Estimated by a model fitted to DFT

Compound & Space group & Case & Method & Remark & Result \\
\hline
baddeleyite-type HfO2 & - & Al at a site normally held by Hf in the first coordination shell of a single Hf interstitial & ML-estimated HSE06 & shallow levels aren't counted & CBM-referenced depth of ε(0/-1) 0.65 eV \\
ZrO2 & P42/nmc & interstitial Ge in charge state +2, tetragonal & estimated r2SCAN & - & migration energy 1.82 eV \\
3C-SiC & - & Se on Si's site next to interstitial Be & ML-predicted HSE06 & shallow levels aren't counted & +2/+1 level relative to the VBM 1.58 eV \\
wurtzite AlN & - & single Be interstitial paired with the B_Al substitutional defect at nearest-neighbour distance & surrogate HSE06 & - & pair binding energy for a Fermi level at mid-gap 1.14 eV \\
α-Al2O3 & - & Zr_i with charge 0 & ML-estimated HSE06 & - & migration barrier 2.14 eV \\
diamond cubic Si & Fd-3m & Pd occupying one Si site paired with the S_Si substitutional defect at nearest-neighbour distance & ML-estimated HSE06 & shallow levels aren't counted & transition level for +1/0 relative to the VBM 0.67 eV \\
GaAs & F-43m & C(As) diffusing via V(As) in the -2 charge state, zinc-blende & surrogate r2SCAN & - & activation energy for migration 2.58 eV \\
β-Ga2O3 & - & W_Ga substitutional defect with substitutional Sr on the Ga site as its nearest neighbour & ML-predicted HSE06 & - & binding energy, neutral complex from neutral partners 3.15 eV \\
wurtzite GaN & P63mc & Te_N substitution paired with a Zn atom occupying a Ga site & ML-HSE06 & - & binding energy (positive if they attract) (Te_N(+1) + Zn_Ga(0) → Te_N–Zn_Ga(+1)) 1.5 eV \\
hexagonal La2O3 & P-3m1 & nearest-neighbor pair of Sc at a La site and N at an O site & surrogate HSE06 & - & pair binding energy at total charge +2 0.75 eV \\
bulk 2H-MoS2 & - & As-on-S substitution in the first coordination shell of As at a site normally held by S & ML-estimated HSE06 & - & defect-pair binding energy for As_S(0) + As_S(0) → As_S–As_S(0) 0.68 eV \\
In0.5Ga0.5As, with In and Ga in alternate (001) planes (the real alloy is mostly random) & - & substitutional Te on the As site and the Y-on-In substitution on neighbouring sites & ML-estimated HSE06 & - & binding energy, neutral complex from neutral partners 0.04 eV \\
zircon-type HfSiO4 & - & extra, interstitial Mn atom beside La at a Hf site & ML-predicted HSE06 & shallow levels aren't counted & -1/-2 thermodynamic level (from VBM) 6.2 eV \\
sinoite (Si2N2O) & - & Sc substituting for Si next to an extra, interstitial Na atom & ML-estimated HSE06 & - & binding energy evaluated at the valence band's top 0.5 eV \\
Hf0.5Zr0.5O2 in hafnia's polar orthorhombic form, with Hf and Zr in alternate (001) planes & - & Ga occupying one Hf site directly beside Fe occupying one Zr site & surrogate HSE06 & - & defect-pair binding energy for Fe_Zr(-1) + Ga_Hf(-1) → Fe_Zr–Ga_Hf(-2) -0.03 eV \\